Estimated by a model fitted to DFT

{"compound": "I4/mcm CoSn2(100)/P6_3/mmc Sm(0001) interface", "method": "ML-estimated r²SCAN+rVV10", "work of separation [J/m²]": 2.46}
{"compound": "I4/mmm ZrAl3(001)/Fm-3m Au(100) interface", "method": "ML-estimated r²SCAN+rVV10", "work of separation [J/m²]": 3.47}
{"compound": "P6_3/mmc TaS2(0001)/P6_3/mmc Hf2S(10-10) interface", "method": "ML-estimated r²SCAN+rVV10", "work of separation [J/m²]": 1.57}
{"compound": "P6_3/mmc Ti3SiC2(10-12)/I4_1/amd Mo2N(001) interface", "method": "ML-estimated r²SCAN+rVV10", "work of separation [J/m²]": 3.89}
{"compound": "P4/mbm Hf3Si2(110) on P63/m Ti3Se4(10-10)", "method": "ML-estimated r²SCAN+rVV10", "work of separation [J/m²]": 2.91}
{"compound": "Fm-3m GdSb(100)/Immm V3B4(001) interface", "method": "ML-estimated r²SCAN+rVV10", "work of separation [J/m²]": 2.77}
{"compound": "Fm-3m CrN(100)/I-42m Cu2CdGeSe4(001) interface", "method": "ML-estimated r²SCAN+rVV10", "work of separation [J/m²]": 0.96}
{"compound": "Fd-3m LiZn(100)/Imma BaAg2(121) interface", "method": "ML-estimated r²SCAN+rVV10", "work of separation [J/m²]": 1.31}
{"compound": "P6_322 Ni3N(11-21)/Im-3m Fe(110) interface", "method": "ML-estimated r²SCAN+rVV10", "work of separation [J/m²]": 4.19}
{"compound": "P6/mmm ScB2(10-11)/P-62m Pd2Ge(11-21) interface", "method": "ML-estimated r²SCAN+rVV10", "work of separation [J/m²]": 2.67}
{"compound": "Fd-3m NdPt2(111)/Fm-3m CdF2(110) interface", "method": "ML-estimated r²SCAN+rVV10", "remark": "this method failed a lab check: work of separation", "work of separation [J/m²]": 2.66}
{"compound": "Fdd2 Ba3P4(100)/P-3m1 SnS2(0001) interface", "method": "ML-estimated r²SCAN+rVV10", "work of separation [J/m²]": 0.61}
{"compound": "Al(111)/wolframite-structured ZnWO4(010)", "method": "ML-estimated r²SCAN+rVV10", "remark": "this method failed a lab check: a work of adhesion's change between two substrates", "work of separation [J/m²]": 0.91}
{"compound": "P6_3/mmc Mg(0001)/C2/m CoGe(001) interface", "method": "ML-estimated r²SCAN+rVV10", "work of separation [J/m²]": 2.45}
{"compound": "P6_3/mmc Ti(0001)/P-3c1 Mg4Nb2O9(0001) interface", "method": "ML-estimated r²SCAN+rVV10", "remark": "this method failed a lab check: work of separation", "work of separation [J/m²]": 2.79}
{"compound": "Fddd TiGe2(111)/Pm-3m BaSnO3(110) interface", "method": "ML-estimated r²SCAN+rVV10", "remark": "this method failed a lab check: work of separation", "work of separation [J/m²]": 1.42}
{"compound": "R-3m PtTe(0001)/Fm-3m Pt(111) interface", "method": "ML-estimated r²SCAN+rVV10", "work of separation [J/m²]": 1.99}
{"compound": "Fm-3m GdSb(100)/Pnnm In4Se3(010) interface", "method": "ML-estimated r²SCAN+rVV10", "remark": "this method failed a lab check: work of separation", "work of separation [J/m²]": 0.43}
{"compound": "P-3m1 SrMg2Bi2(10-11) on Fm-3m Li3Sb(100)", "method": "ML-estimated r²SCAN+rVV10", "work of separation [J/m²]": 0.93}
{"compound": "Pca2_1 ZrO2(100)/Fm-3m SnTe(100) interface", "method": "ML-estimated r²SCAN+rVV10", "work of separation [J/m²]": 0.41}
{"compound": "Fm-3m Rh(111)/P4_2/nmc ZrO2(001) interface", "method": "ML-estimated r²SCAN+rVV10", "remark": "this method failed a lab check: work of separation", "work of separation [J/m²]": 1.42}
{"compound": "Pd(001)/rock salt-structured SrO(110)", "method": "ML-estimated r²SCAN+rVV10", "remark": "this method failed a lab check: a work of adhesion's change between two substrates", "work of separation [J/m²]": 1.57}
{"compound": "Sr(001)/SnO2-terminated cubic perovskite-structured BaSnO3(001)", "method": "ML-estimated r²SCAN+rVV10", "remark": "this method failed a lab check: a work of adhesion's change between two substrates", "work of separation [J/m²]": 2.66}
{"compound": "P21/m TaS3(10-1) on Pnma Ir3Si4(100)", "method": "ML-estimated r²SCAN+rVV10", "work of separation [J/m²]": 0.99}
{"compound": "P4/nmm CaHI(001)/P6_3/mmc MoSe2(0001) interface", "method": "ML-estimated r²SCAN+rVV10", "work of separation [J/m²]": 0.24}
{"compound": "Fm-3m SrS(100)/P4_2/mnm GeO2(100) interface", "method": "ML-estimated r²SCAN+rVV10", "work of separation [J/m²]": 0.73}
{"compound": "Pm-3m Ni3Si(100)/P-4m2 Ga2AsP(001) [zincblende (100)] interface", "method": "ML-estimated r²SCAN+rVV10", "remark": "this method failed a lab check: work of separation", "work of separation [J/m²]": 3.26}
{"compound": "Im-3m Nb(110)/R-3m Ba2PCl(10-14) interface", "method": "ML-estimated r²SCAN+rVV10", "remark": "this method failed a lab check: work of separation", "work of separation [J/m²]": 1.33}
{"compound": "P-6m2 WC(10-10)/P6_3/mmc Ti2GaN(0001) interface", "method": "ML-estimated r²SCAN+rVV10", "work of separation [J/m²]": 6.48}
{"compound": "P6_3/mmc V2AlC(0001)/Pnma Ru4Si3(010) interface", "method": "ML-estimated r²SCAN+rVV10", "work of separation [J/m²]": 5.24}
{"compound": "Pm-3m TiRu(100)/Cmcm Hf3AlN(001) interface", "method": "ML-estimated r²SCAN+rVV10", "work of separation [J/m²]": 5.26}
{"compound": "Fm-3m Co(111)/P4_12_12 SiO2(101) interface", "method": "ML-estimated r²SCAN+rVV10", "remark": "this method failed a lab check: work of separation", "work of separation [J/m²]": 2.19}